Surrogate-model predictions

surrogate DFT-r2SCAN predicts that vacancy-mediated N diffusion on the Ta sublattice in Ta (tantalum) [Im-3m] (bcc) has a migration barrier of 1.36 eV.
ML-predicted DFT-r2SCAN predicts that vacancy-mediated Zn diffusion on the Ti sublattice in TiO2 (titanium dioxide) [P4_2/mnm] (rutile, q = -6) has a migration barrier of 1.6 eV.
ML-estimated DFT-HSE06 predicts that vacancy-mediated Mo diffusion on the Be sublattice in BeO (beryllium oxide) [P6_3mc] (wurtzite, q = -2) has a migration barrier of 3.03 eV.
estimated DFT-HSE06 predicts that diffusion of interstitial Al in GaAs (gallium arsenide) [F-43m] (zinc-blende, q = 0) has a migration barrier of 1.28 eV.
ML-DFT-r2SCAN predicts that diffusion of interstitial Na in Y2O3 (yttria) [Ia-3] (bixbyite, q = +1) has a migration barrier of 1.43 eV.
surrogate DFT-HSE06 gives vacancy-mediated S diffusion on the Te sublattice in ZnTe (zinc telluride) [F-43m] (zinc-blende, q = +2) a migration barrier of 1.44 eV.
ML-estimated DFT-r2SCAN gives diffusion of interstitial Ag in ZrSiO4 (zirconium silicate) [I4_1/amd] (zircon-type, q = 0) a migration barrier of 0.1 eV.
estimated DFT-r2SCAN gives diffusion of interstitial Hf in Y3Al5O12 (YAG) [Ia-3d] (garnet, q = +4) a migration barrier of 1.51 eV.
ML-DFT-HSE06 predicts that vacancy-mediated Br diffusion on the C sublattice in C (carbon) [Fd-3m] (diamond-cubic, q = -1) has a migration barrier of 9.16 eV.
ML-predicted DFT-HSE06 gives diffusion of interstitial Ta in Ga2O3 (gallium(III) oxide) [C2/m] (β-phase, q = +2) a migration barrier of 1.29 eV.
surrogate DFT-r2SCAN predicts that diffusion of interstitial Cr in Si2N2O (disilicon dinitride oxide) [Cmc2_1] (orthorhombic, q = 0) has a migration barrier of 0.29 eV.
estimated DFT-r2SCAN gives diffusion of interstitial W in ZnSe (zinc selenide) [F-43m] (zinc-blende, q = +6) a migration barrier of 2.08 eV.
ML-predicted DFT-r2SCAN predicts that vacancy-mediated Bi diffusion on the Si sublattice in SiC (silicon carbide) [F-43m] (3C, q = -2) has a migration barrier of 3.73 eV.
ML-predicted DFT-r2SCAN gives vacancy-mediated La diffusion on the B sublattice in BN (boron nitride) [F-43m] (zinc-blende, q = -3) a migration barrier of 3.91 eV.
surrogate DFT-r2SCAN gives diffusion of interstitial Sb in HfSiO4 (hafnium silicate) [I4_1/amd] (zircon-type, q = +1) a migration barrier of 0.69 eV.
ML-predicted DFT-r2SCAN gives vacancy-mediated Br diffusion on the Cu sublattice in Cu (copper) [Fm-3m] (fcc) a migration barrier of 0.92 eV.
estimated DFT-r2SCAN gives vacancy-mediated As diffusion on the O sublattice in La2O3 (lanthana) [P-3m1] (hexagonal, q = -1) a migration barrier of 2.77 eV.
estimated DFT-r2SCAN predicts that vacancy-mediated Mg diffusion on the N sublattice in ZrN (zirconium nitride) [Fm-3m] (rock-salt) has a migration barrier of 3.63 eV.
ML-predicted DFT-HSE06 gives vacancy-mediated Cl diffusion on the As sublattice in AlAs (aluminum arsenide) [F-43m] (zinc-blende, q = +3) a migration barrier of 2.41 eV.
ML-estimated DFT-HSE06 predicts that vacancy-mediated C diffusion on the Mg sublattice in MgO (magnesium oxide) [Fm-3m] (rock-salt, q = -2) has a migration barrier of 2.67 eV.
ML-DFT-HSE06 gives diffusion of interstitial N in In2O3 (indium(III) oxide) [Ia-3] (bixbyite, q = +1) a migration barrier of 1.97 eV.
surrogate DFT-r2SCAN predicts that diffusion of interstitial Cr in SnO (tin monoxide) [P4/nmm] (tetragonal, q = +2) has a migration barrier of 0.69 eV.
ML-estimated DFT-r2SCAN predicts that diffusion of interstitial Sn in ZnS (zinc sulphide) [F-43m] (zinc-blende, q = 0) has a migration barrier of 0.73 eV.
estimated DFT-r2SCAN gives diffusion of interstitial S in ZrO2 (zirconium dioxide) [P4_2/nmc] (tetragonal, q = 0) a migration barrier of 0.94 eV.
surrogate DFT-r2SCAN gives Al migration by the vacancy mechanism in Nb [Im-3m] (bcc, on Nb's site, paired with a vacancy of Nb) a migration barrier of 0.98 eV.
surrogate DFT-r2SCAN gives vacancy-mediated Mo diffusion on the B sublattice in BAs (boron arsenide) [F-43m] (zinc-blende, q = 0) a migration barrier of 3.88 eV.
ML-estimated DFT-HSE06 predicts that diffusion of interstitial P in GeO2 (germania) [P4_2/mnm] (rutile, q = +1) has a migration barrier of 1.51 eV.
surrogate DFT-HSE06 predicts that diffusion of interstitial Ti in GaSb (gallium antimonide) [F-43m] (zinc-blende, q = +1) has a migration barrier of 1.36 eV.
surrogate DFT-r2SCAN gives diffusion of interstitial C in Si3N4 (silicon nitride) [P6_3/m] (β-phase, q = -2) a migration barrier of 1.06 eV.
surrogate DFT-r2SCAN gives diffusion of interstitial N in GaP (gallium phosphide) [F-43m] (zinc-blende, q = +1) a migration barrier of 1.43 eV.
ML-DFT-r2SCAN gives diffusion of interstitial Co in Sc2O3 (scandia) [Ia-3] (bixbyite, q = 0) a migration barrier of 0.97 eV.
estimated DFT-r2SCAN predicts that vacancy-mediated Hf diffusion on the Ta sublattice in TaN (tantalum nitride) [P-6m2] (WC-type) has a migration barrier of 4.21 eV.